Predictions of a model fitted to DFT for materials that may not exist (not first-principles results)

With ML-DFT (r2SCAN), we obtain for Ba2IrGe2 [C2/m] an elastic constant (C44) of 26.9 GPa.